Machine-learning estimates, not calculations

ML-predicted r2SCAN+rVV10 predicts that Pm-3n Nb3Sn (110)/C2/c Ta6S (100) has a W_sep of 4.51 J m⁻².

ML-predicted r2SCAN+rVV10 predicts that Fm-3m KH (100)/R-3m NaInSe2 (10-14) has a W_sep of 0.47 J m⁻².

ML-predicted r2SCAN+rVV10 predicts that Pm-3m YAg (111)/P-3m1 SrMg2As2 (10-11) (remark: this method failed a lab check: work of separation) has a W_sep of 1.33 J m⁻².

ML-predicted r2SCAN+rVV10 gives P63/mmc CrSb (0001)/P4/nmm ZrSiSe (001) a W_sep of 0.85 J m⁻².

ML-predicted r2SCAN+rVV10 gives P-3m1 Mg3Sb2 (01-11)/P-6m2 InSe (0001) a W_sep of 0.1 J m⁻².

ML-predicted r2SCAN+rVV10 predicts that Pm-3n Nb3Au(111) on Pm-3m FeRh(111) has a W_sep of 4.45 J m⁻².

ML-predicted r2SCAN+rVV10 predicts that Pm-3m VRh3 (100)/F-43m SiGe (110) (remark: this method failed a lab check: work of separation) has a W_sep of 4.12 J m⁻².

ML-predicted r2SCAN+rVV10 predicts that Cmcm ZrSi2 (010)/Pnma Ru2Si (010) has a W_sep of 4.46 J m⁻².

ML-predicted r2SCAN+rVV10 predicts that Pnma CsPbBr3(010) on I4/m CsAgO(110) has a W_sep of 0.53 J m⁻².

ML-predicted r2SCAN+rVV10 gives P63/mmc Ta2AlC (0001)/P63/mmc NiSb (0001) a W_sep of 4.46 J m⁻².

ML-predicted r2SCAN+rVV10 gives Fddd TiSi2 (001)/R-3m RbTbSe2 (10-14) (remark: this method failed a lab check: work of separation) a W_sep of 0.79 J m⁻².

ML-predicted r2SCAN+rVV10 gives the Ag (111)/PtSi (111) (MnP structure) interface (remark: this method has passed no lab check, and failed one on pairs that react) a W_sep of 2.1 J m⁻².

ML-predicted r2SCAN+rVV10 gives P4/mmm MnPd(101) on P63/mcm Zr5Si3(10-10) a W_sep of 3.47 J m⁻².

ML-predicted r2SCAN+rVV10 gives Pm-3m MgAu(100) on P63/mmc PtSn(10-10) a W_sep of 1.86 J m⁻².

ML-predicted r2SCAN+rVV10 predicts that P-6m2 NbN (10-10)/Cmc21 Rb2S3 (010) (remark: this method failed a lab check: work of separation) has a W_sep of 0.57 J m⁻².

ML-predicted r2SCAN+rVV10 predicts that P-4m2 AlInAs2 (100) [zincblende (110)]/I4mm Pb2ZrTiO6 (110) [perovskite (100)] has a W_sep of 1.03 J m⁻².